Machine-learning estimates, not calculations

{"compound": "wurtzite GaN", "space_group": "P63mc, No. 186", "system": "complex formed by a F interstitial and N on the Ga site", "method": "ML-HSE06", "remark": "shallow levels aren't counted", "transition level above valence band (+1/0) [eV]": 1.64}
{"compound": "WS2", "space_group": "P63/mmc, No. 194", "system": "interstitial Ta (Ta_i) diffusion, bulk 2H, singly positive", "method": "ML-HSE06", "migration barrier [eV]": 1.48}
{"compound": "α-Al2O3", "system": "complex formed by Fe on the Al site and B on the Al site", "method": "estimated HSE06", "binding energy (positive if they attract) (B_Al(0) + Fe_Al(-2) → B_Al–Fe_Al(-2)) [eV]": 0.7}
{"compound": "BAs", "space_group": "F-43m, No. 216", "system": "diffusion of B-site K via B vacancies, zinc-blende, singly positive", "method": "ML-predicted r²SCAN", "migration barrier [eV]": 3.39}
{"compound": "β-Si3N4", "system": "complex formed by a K interstitial and Lu on the Si site", "method": "surrogate HSE06", "binding energy (positive if they attract) (Fermi level at the valence band's top) [eV]": 0.39}
{"compound": "monoclinic ZrO2", "system": "complex formed by S on the O site and N on the O site", "method": "surrogate HSE06", "binding energy (positive if they attract) (N_O(+3) + S_O(+2) → N_O–S_O(+5)) [eV]": 1.39}
{"compound": "GaP", "space_group": "F-43m", "system": "Au migration by the interstitial mechanism, zinc-blende, charge -1", "method": "ML-predicted r²SCAN", "migration barrier [eV]": 0.68}
{"compound": "zinc-blende GaAs", "space_group": "F-43m, No. 216", "system": "complex formed by an O interstitial and a Li interstitial", "method": "estimated HSE06", "binding energy (positive if they attract) (Li_i(+1) + O_i(0) → Li_i–O_i(+1)) [eV]": 0.26}